Estimated by a model fitted to DFT

Formula; Theory; Remark; Work of separation [J m-2]
Ti3AlC(111) on top of TbTe(100); estimated r2SCAN+rVV10; -; 1.89
Fm-3m Cu(111) on Cmcm ZrSi2(010); estimated r2SCAN+rVV10; -; 3.43
Sb2Se3(101) on top of TbN(100); estimated r2SCAN+rVV10; -; 0.54
RuSi(100) on top of Li2AgSb(100); estimated r2SCAN+rVV10; -; 2.24
P-6m2 NbN(10-10) on R-3m Bi2Se3(0001); estimated r2SCAN+rVV10; this method failed a lab check: work of separation; 0.31
Au(111) bonded to SrMoO3(110); estimated r2SCAN+rVV10; this method has passed no lab check, and failed one on pairs that react; 1.25
LaSe(100) on top of SiO2(001) [P4_12_12]; estimated r2SCAN+rVV10; this method failed a lab check: work of separation; 1.86
Zr3Si(100) on top of Sr3Ti2O7(001); estimated r2SCAN+rVV10; this method failed a lab check: work of separation; 2.09
PbSb2O6(10-11) on top of Ga2Te5(100); estimated r2SCAN+rVV10; -; 0.36
NbRu(101) on top of AgAlTe2(110); estimated r2SCAN+rVV10; this method failed a lab check: work of separation; 2.09
Mo3Ga(110) on top of Nb3B4(101); estimated r2SCAN+rVV10; -; 5.01
Fm-3m Ag(111) on P63mc ZnS(10-10) [4H polytype]; estimated r2SCAN+rVV10; this method failed a lab check: work of separation; 0.92
Al3Sc(111) bonded to Nb-ended NbB2(0001); estimated r2SCAN+rVV10; this method has passed no lab check, and failed one on pairs that react; 4.02
HoRh(100) on top of Ba4As2O(101); estimated r2SCAN+rVV10; this method failed a lab check: work of separation; 1.72
R-3m HgIn(01-12) on R3m KBrO3(11-20); estimated r2SCAN+rVV10; this method failed a lab check: work of separation; 0.48
Ni3S2(10-11) on top of Ag2SiS3(001); estimated r2SCAN+rVV10; this method failed a lab check: work of separation; 0.59
YbIn(111) on top of Zr3AlN(010); estimated r2SCAN+rVV10; -; 2.93
TmAu(110) on top of GaF3(10-14); estimated r2SCAN+rVV10; this method failed a lab check: work of separation; 2.38
Cu(111) bonded to GaN(11−20); estimated r2SCAN+rVV10; this method failed its lab check; 1.77
Fm-3m Al(110) on P42/mnm TiO2(100); estimated r2SCAN+rVV10; this method failed a lab check: work of separation; 1.16
Al(100) on top of NdOCl(001); estimated r2SCAN+rVV10; this method failed a lab check: work of separation; 0.29
Nb2Se3(10-1) on top of Nd2O2Te(103); estimated r2SCAN+rVV10; this method failed a lab check: work of separation; 0.65
NiSb(10-11) on top of ScSe(100); estimated r2SCAN+rVV10; -; 1.76
TiB2(10-12) on top of Ni3Se2(10-11); estimated r2SCAN+rVV10; -; 2.93